Rough figures, taken from calculations and perturbed at random.

Within the approximate HSE06 hybrid DFT approximation, the charge-state transition level (+2/+1) referenced to the VBM for the F–vacancy complex (F_O–Va_Y) in cubic Y2O3 (remark: the host may rearrange around F_O–v_Y(+2); the host may rearrange around F_O–v_Y(+1)) takes the value about 0.62 eV.
Next is S in Co at 700 K, where approximate r2SCAN meta-GGA puts the ΔG_seg (bulk → GB) at -1.0 eV.
Checked the approximate r2SCAN meta-GGA three-dimensional diffusion barrier (upper limit) for P_i diffusion in zircon-type HfSiO4 (I4_1/amd, No. 141, q=-1) and got about 1.1 eV.
In the approximate PBE0 description of Ga on Si's site next to interstitial K in alpha-quartz SiO2 (P3221), the charge-state transition level (+1/0) referenced to the VBM is 0.88 eV.
Approximate r2SCAN meta-GGA predicts the metastable charge-state transition level (+4/+3) referenced to the VBM for substitutional S on the O site (S_O) in bixbyite In2O3 (Ia-3, No. 206) (remark: the host may rearrange around S_O(+4); S_O(+4) may not be converged) to be about 0.47 eV.
The approximate HSE06 hybrid DFT functional places the pair binding energy for neutral pair from neutral constituents (positive means attraction) for the Be–vacancy complex (Be_In–Va_P) in zinc-blende InP (F-43m, No. 216) at 1.67 eV.
If approximate r²SCAN+rVV10 with HSE06 band edges is used for indium monotelluride (110) deposited on rhombohedral lanthanum aluminate (10-14) (remark: this method failed a lab check: a barrier's change between two metals on one substrate), the resulting barrier height Φ_Bn is about 1.59 eV.
Entry for an Au2Pb/aluminum nitride (000-1) Schottky contact (remark: this method failed its lab check): approximate r²SCAN with HSE06 band edges barrier height Φ_Bn = 3.22 eV.
